Machine-learning estimates, not calculations

According to ML-predicted r2SCAN+rVV10, Immm Ti$_3$B$_4$(001)/P2$_1$3 CoSi(110) has a work of separation of 3.64 J/m².
At the ML-predicted r2SCAN+rVV10 level, I4$_1$/a CaWO$_4$(001)/I$\bar{4}$2m Cu$_2$WS$_4$(001) shows a work of separation of 0.39 J/m².
According to ML-predicted r2SCAN+rVV10, Pnma Nb$_2$C(100)/Pmn2$_1$ AgCd$_2$GaS$_4$(100) (remark: this method failed a lab check: work of separation) has a work of separation of 2.59 J/m².
At the ML-predicted r2SCAN+rVV10 level, I4/mmm In(001)/R$\bar{3}$m SrCN$_2$(01$\bar{1}$2) (remark: this method failed a lab check: work of separation) shows a work of separation of 0.44 J/m².
According to ML-predicted r2SCAN+rVV10, Im$\bar{3}$m V(100)/P6$_3$/mmc GaS(0001) (remark: this method failed a lab check: work of separation) has a work of separation of 2.6 J/m².
According to ML-predicted r2SCAN+rVV10, Pm-3m Ni3Ge(100) on P6/mmm BaAg5(11-21) has a work of separation of 2.77 J/m².
At the ML-predicted r2SCAN+rVV10 level, Pm$\bar{3}$m ThRh$_3$(100)/P4/mmm NbRu(111) shows a work of separation of 5.66 J/m².
According to ML-predicted r2SCAN+rVV10, R$\bar{3}$m B$_6$O(0001)/Fm$\bar{3}$m Li$_3$Sb(111) has a work of separation of 1.53 J/m².